Properties predicted by machine learning for real and hypothetical materials.

* Cr12Ir2Pd5Rh3W8 (F-43m, cubic): ML-r²SCAN reflectivity at 550 nm 60.2 %